Surrogate-model predictions

compound	space group	system	theory	remark	(0/+1) defect level above the top of the valence band [eV]
monoclinic ZrO2	P21/c	Cd on Zr's site next to F on O's site	ML-predicted HSE06	shallow levels aren't counted	0.92